Estimated by a model fitted to DFT

formula	theory	remark	work of interfacial separation [J m⁻²]
orthorhombic CaBr2(110)/cubic BaF2(110)	ML-r2SCAN+rVV10	-	0.49
hexagonal Zn(10-10)/hexagonal BeO(0001)A	ML-r2SCAN+rVV10	this method failed a lab check: work of separation	0.91
tetragonal Hf2Si(001)/MgCu2-type ZrW2(111)	ML-r2SCAN+rVV10	-	4.72
Fm-3m Cu(111) on I4/mmm Ba4Sb2O(001)	ML-r2SCAN+rVV10	this method failed a lab check: work of separation	1.14
rutile-type IrO2(101)/hexagonal Tc(10-10)	ML-r2SCAN+rVV10	-	4.36
face-centered cubic Au(110)/cubic Co2MnGa(110)	ML-r2SCAN+rVV10	-	3.08
γ-Ni(111)/tetragonal Ta5Si3(110)	ML-r2SCAN+rVV10	-	4.47
monoclinic ScNbO4(110)/orthorhombic BaZnF4(010)	ML-r2SCAN+rVV10	-	0.72